Machine-learning estimates, not calculations

Crystal  Functional  W_sep [J m⁻²]
tetragonal Ti4O5(001) covered by NaCl-type PaAs(100)  ML-predicted r2SCAN+rVV10  1.81
Pm-3m KNiF3(100) on Fm-3m Ba2MgWO6(100)  ML-predicted r2SCAN+rVV10  2.14